{"formula": "amorphous silicon-tellurium-selenium (8 at.% Si, 87 at.% Te and 5 at.% Se)", "xc": "ML-r2SCAN+rVV10", "remark": "a learned potential made the glass", "per-atom formation energy [eV per atom]": 0.1}